Within ML-r2SCAN meta-GGA, a Hf2Au/SiGe(110) Schottky contact is found to have a specific interfacial energy of 0.40 J m-2.
Within ML-r2SCAN meta-GGA, TaGe2 on AlN(0001) is found to have a specific interfacial energy of 2.41 J m-2.
Within ML-r2SCAN meta-GGA, a HfPt3/GaSb(110) Schottky contact is found to have a specific interfacial energy of 0.82 J m-2.
a V3Si/β-Ga2O3(100) Schottky contact was studied in ML-r2SCAN meta-GGA, where its specific interfacial energy equals -0.08 J m-2.
Within ML-r2SCAN meta-GGA, a V2AlC/N-terminated diamond(001) Schottky contact is found to have a specific interfacial energy of 1.17 J m-2.
Within ML-r2SCAN meta-GGA, a TaCr2/Si(001) Schottky contact, with Ga segregation is found to have a specific interfacial energy of 0.90 J m-2.
Within ML-r2SCAN meta-GGA, a TaGe2/InAs(001) Schottky contact is found to have a specific interfacial energy of 1.17 J m-2.
ZrOs on O-terminated diamond(110) was studied in ML-r2SCAN meta-GGA, where its specific interfacial energy equals -2.64 J m-2.
Within ML-r2SCAN meta-GGA, a ScCo/ZnTe(001) Schottky contact is found to have a specific interfacial energy of 0.17 J m-2.
Within ML-r2SCAN meta-GGA, a Cr3Ge/diamond(110) Schottky contact is found to have a specific interfacial energy of 4.15 J m-2.
Within ML-r2SCAN meta-GGA, an YCu5/SiGe(001) Schottky contact is found to have a specific interfacial energy of 0.23 J m-2.
a Gd/AlGaN2(0001) Schottky contact was studied in ML-r2SCAN meta-GGA, where its specific interfacial energy equals -2.02 J m-2.
VPd2 on ZnSe(001) was studied in ML-r2SCAN meta-GGA, where its specific interfacial energy equals 0.83 J m-2.
a Nb3Pb/GaP(001) Schottky contact was studied in ML-r2SCAN meta-GGA, where its specific interfacial energy equals 0.21 J m-2.
Re2P on 4H-SiC(0001) was studied in ML-r2SCAN meta-GGA, where its specific interfacial energy equals 1.93 J m-2.
a NiSi2/AlGaN2(0001) Schottky contact was studied in ML-r2SCAN meta-GGA, where its specific interfacial energy equals 1.16 J m-2.
a ZrGe2/GaP(110) Schottky contact was studied in ML-r2SCAN meta-GGA, where its specific interfacial energy equals 0.56 J m-2.
a NbZn3/Ge(111) Schottky contact was studied in ML-r2SCAN meta-GGA, where its specific interfacial energy equals 0.94 J m-2.
NiAs2 on Si(001), with segregated Li was studied in ML-r2SCAN meta-GGA, where its specific interfacial energy equals 0.53 J m-2.
an Er3Si5/H-terminated diamond(110) Schottky contact was studied in ML-r2SCAN meta-GGA, where its specific interfacial energy equals 0.35 J m-2.
a NbPtSi/SiGe(110) Schottky contact was studied in ML-r2SCAN meta-GGA, where its specific interfacial energy equals 1.11 J m-2.
Pt3Te4 on AlN(000-1) was studied in ML-r2SCAN meta-GGA, where its specific interfacial energy equals 1.96 J m-2.
Within ML-r2SCAN meta-GGA, a Rh/6H-SiC(000-1) Schottky contact is found to have a specific interfacial energy of -0.40 J m-2.
a Cu/β-Ga2O3(010) Schottky contact was studied in ML-r2SCAN meta-GGA, where its specific interfacial energy equals 2.09 J m-2.